Values estimated by a neural network for known or invented materials (not simulated directly)

With ML-r2SCAN+rVV10, we obtain for CsSbCdCl6 (P-31c) an effective mass of electrons of 1.9 m_0. Calculations on a H monovacancy (VH) in C₉H₈MgN₂O₆ (P-1, No. 2) (defect formation energy minimized over growth conditions) with ML-r2SCAN with HSE06 band edges (remark: further charges may be stable) yield a defect formation enthalpy with the Fermi energy at midgap of 1.9 eV. Calculations on Y₃Rh deposited on a-Al₂O₃, with 2 interfacial O atoms per nm² with ML-r2SCAN (remark: a learned potential made the glass; this method failed a lab check) yield a WF_eff of 3.3 eV. Calculations on Mo2RhAl3 (P63/mmc) with ML-r2SCAN yield a bulk modulus K of 201 GPa. Calculations on amorphous Fe51B42Sn7 with ML-r2SCAN (remark: a learned potential made the glass) yield a formation energy E_f of 0.1 eV/atom. Calculations on CdFe2Mo2O10 (P3) with ML-HSE06 yield an ε∞ of 4.4. With ML-r2SCAN+rVV10, we obtain for the hexagonal Nb₃Se₄(10-10)/cubic BaSnO₃(100) interface (remark: this method failed a lab check) an interface separation energy of 1.7 J m-2. With ML-r2SCAN, we obtain for a single silicon impurity atom in zirconium (P6₃/mmc, No. 194) a ΔH_sol (elemental solute reference) of -1.0 eV. With ML-r2SCAN, we obtain for Sc₃RuC₄ on 3C-SiC(110) a specific interface energy γi of 1.8 J m-2. Calculations on the (111) surface plane of Sn₃SiO₅ (P2/c, No. 13) with ML-r2SCAN yield an IP of 5.1 eV. Calculations on Ta₃S₄ (P6₃/m, No. 176) with ML-r2SCAN yield an average linear thermal expansivity at room temperature of 8 10⁻⁶/K. With ML-r2SCAN with HSE06 band edges, we obtain for a Mg-for-Ga substitution (MgGa) in PrGd₇Ga₈O₂₄ (Cm, No. 8) (remark: further charges may be stable; 4f levels left out) an ε(0/−1) − Ev of 0.8 eV. With ML-r2SCAN+rVV10, we obtain for the trigonal NiTe₂(0001)/orthorhombic Cu₃AsS₄(010) interface (remark: this method failed a lab check) an interface separation energy of 0.4 J m-2. With ML-r2SCAN+rVV10, we obtain for the (11-2) surface plane of LiSr₄BiTe₃ (C2/c, No. 15) (from the bulk band edges) an IP of 4.0 eV. Calculations on the (111) surface plane of Ca₆Ag₂Ga (Fmmm, No. 69) with ML-r2SCAN yield a r²SCAN adsorption energy of CO of -1.5 eV. Calculations on amorphous Ge27As9Se49Te15 with ML-r2SCAN+rVV10 (remark: a learned potential made the glass) yield a Young's modulus of 18 GPa.